# Estimates from a network trained on simulations for known or invented materials

LaAlxIn1−xO3 (x = 0.75)/LaScO3 interface, strained to SrZr0.5Sn0.5O3 (001); an ML model of a dielectric-dependent hybrid + spin-orbit coupling (remark: this method failed a lab check); band offset VBM(LaAl0.75In0.25O3) − VBM(LaScO3) 0.0 eV
SrZrxGe1−xO3 (x = 0.25)/CaTiO3 interface, strained to PrScO3 (001); an ML model of a dielectric-dependent hybrid + spin-orbit coupling (remark: this method failed a lab check); band offset VBM(SrZr0.25Ge0.75O3) − VBM(CaTiO3) -0.1 eV
LaxY1−xGaO3 (x = 0.5)/LaAlxLu1−xO3 (x = 0.75) interface, strained to KTa0.5Nb0.5O3 (001); an ML model of a dielectric-dependent hybrid + spin-orbit coupling (remark: this method failed a lab check); band offset VBM(La0.5Y0.5GaO3) − VBM(LaAl0.75Lu0.25O3) -0.3 eV
β-Al0.75In0.5Ga0.75O3/β-Al0.25In0.25Ga1.5O3 on β-Ga2O3(010); an ML model of a dielectric-dependent hybrid + spin-orbit coupling (remark: this method failed a lab check); band offset VBM(β-Al0.75In0.5Ga0.75O3) − VBM(β-Al0.25In0.25Ga1.5O3) 0.0 eV
PbTiO3/LaLuO3 interface, strained to Ba0.5Pb0.5Zr0.5Sn0.5O3 (001); an ML model of a dielectric-dependent hybrid + spin-orbit coupling (remark: this method failed a lab check); band offset VBM(PbTiO3) − VBM(LaLuO3) 0.7 eV
BaZrxGe1−xO3 (x = 0.25)/KNbO3 interface, strained to KNbO3 (001); an ML model of a dielectric-dependent hybrid + spin-orbit coupling (remark: this method failed a lab check); band offset VBM(BaZr0.25Ge0.75O3) − VBM(KNbO3) 0.0 eV
β-Al0.75Ga1.25O3/β-Al1.25In0.5Ga0.25O3 on β-Al0.75Ga1.25O3(010); an ML model of a dielectric-dependent hybrid + spin-orbit coupling (remark: this method failed a lab check); band offset VBM(β-Al0.75Ga1.25O3) − VBM(β-Al1.25In0.5Ga0.25O3) 0.1 eV
CaHfxTi1−xO3 (x = 0.25)/AgNbO3 interface, strained to SrTiO3 (001); an ML model of a dielectric-dependent hybrid + spin-orbit coupling (remark: this method failed a lab check); band offset VBM(CaHf0.25Ti0.75O3) − VBM(AgNbO3) -1.0 eV
β-(AlxGa1−x)2O3 (x = 0.125)/β-AlxIn1−xGaO3 (x = 0.5) interface, strained to β-Al1.25Ga0.75O3 (010); an ML model of a dielectric-dependent hybrid + spin-orbit coupling (remark: this method failed a lab check); band offset VBM(β-Al0.25Ga1.75O3) − VBM(β-Al0.5In0.5GaO3) -0.3 eV
NaSbO3/CaSnO3 interface, strained to BiAl0.25Sc0.75O3 (001); an ML model of a dielectric-dependent hybrid + spin-orbit coupling (remark: this method failed a lab check); band offset VBM(NaSbO3) − VBM(CaSnO3) 0.0 eV
β-Al1.25In0.25Ga0.5O3/β-Al1.25In0.5Ga0.25O3 interface, strained to β-Al1.5In0.5O3 (010); an ML model of a dielectric-dependent hybrid + spin-orbit coupling (remark: this method failed a lab check); band offset VBM(β-Al1.25In0.25Ga0.5O3) − VBM(β-Al1.25In0.5Ga0.25O3) 0.0 eV
YInO3/LaAl0.25Sc0.75O3 on Sr0.5Pb0.5SnO3(001); an ML model of a dielectric-dependent hybrid + spin-orbit coupling (remark: this method failed a lab check); band offset VBM(YInO3) − VBM(LaAl0.25Sc0.75O3) 0.1 eV
β-YInO3/β-Ga2O3 interface, strained to β-Ga2O3 (010); an ML model of a dielectric-dependent hybrid + spin-orbit coupling (remark: this method failed a lab check); band offset VBM(β-YInO3) − VBM(β-Ga2O3) 0.3 eV
BaxSr1−xHfO3 (x = 0.5)/KTaO3 interface, strained to Ca0.5Pb0.5ZrO3 (001); an ML model of a dielectric-dependent hybrid + spin-orbit coupling (remark: this method failed a lab check); band offset VBM(Ba0.5Sr0.5HfO3) − VBM(KTaO3) -0.4 eV
SrTixGe1−xO3 (x = 0.75)/AgTaO3 interface, strained to KTa0.25Sb0.75O3 (001); an ML model of a dielectric-dependent hybrid + spin-orbit coupling (remark: this method failed a lab check); band offset VBM(SrTi0.75Ge0.25O3) − VBM(AgTaO3) -0.3 eV
LaScO3/Sr0.5Ca0.5Sn0.25Ti0.75O3 interface, strained to SrTiO3 (001); an ML model of a dielectric-dependent hybrid + spin-orbit coupling (remark: this method failed a lab check); band offset VBM(LaScO3) − VBM(Sr0.5Ca0.5Sn0.25Ti0.75O3) 0.2 eV
β-(AlxGa1−x)2O3 (x = 0.625)/β-Al1.5In0.25Ga0.25O3 interface, strained to β-Al2O3 (−201); an ML model of a dielectric-dependent hybrid + spin-orbit coupling (remark: this method failed a lab check); band offset VBM(β-Al1.25Ga0.75O3) − VBM(β-Al1.5In0.25Ga0.25O3) -0.2 eV
BaxPb1−xHfO3 (x = 0.5)/AgNbxSb1−xO3 (x = 0.75) interface, strained to PrScO3 (001); an ML model of a dielectric-dependent hybrid + spin-orbit coupling (remark: this method failed a lab check); band offset VBM(Ba0.5Pb0.5HfO3) − VBM(AgNb0.75Sb0.25O3) 0.0 eV
β-Al0.75In0.5Ga0.75O3/β-(AlxGa1−x)2O3 (x = 0.75) interface, strained to β-Ga2O3 (001); an ML model of a dielectric-dependent hybrid + spin-orbit coupling (remark: this method failed a lab check); band offset VBM(β-Al0.75In0.5Ga0.75O3) − VBM(β-Al1.5Ga0.5O3) 0.4 eV
β-Al0.75In0.25GaO3/β-Al0.5In0.25Ga1.25O3 on β-Ga2O3(001); an ML model of a dielectric-dependent hybrid + spin-orbit coupling (remark: this method failed a lab check); band offset VBM(β-Al0.75In0.25GaO3) − VBM(β-Al0.5In0.25Ga1.25O3) -0.1 eV
BaTiO3/LaScO3 interface, strained to SrTiO3 (001); an ML model of a dielectric-dependent hybrid + spin-orbit coupling (remark: this method failed a lab check); band offset VBM(BaTiO3) − VBM(LaScO3) 0.2 eV
Ba0.5Sr0.5Hf0.25Sn0.75O3/PbHfxSn1−xO3 (x = 0.25) interface, strained to BaSn0.5Ge0.5O3 (001); an ML model of a dielectric-dependent hybrid + spin-orbit coupling (remark: this method failed a lab check); band offset VBM(Ba0.5Sr0.5Hf0.25Sn0.75O3) − VBM(PbHf0.25Sn0.75O3) -1.1 eV
PbHfO3/BiScO3 interface, strained to CaTiO3 (001); an ML model of a dielectric-dependent hybrid + spin-orbit coupling (remark: this method failed a lab check); band offset VBM(PbHfO3) − VBM(BiScO3) 0.0 eV
BaZrxTi1−xO3 (x = 0.75)/Ba0.5Ca0.5Hf0.5Ti0.5O3 interface, strained to BaZr0.5Sn0.5O3 (001); an ML model of a dielectric-dependent hybrid + spin-orbit coupling (remark: this method failed a lab check); band offset VBM(BaZr0.75Ti0.25O3) − VBM(Ba0.5Ca0.5Hf0.5Ti0.5O3) -0.1 eV